* RaFePuO6 (P-31c): ML-r2SCAN+U conduction-band effective mass 15.7 m0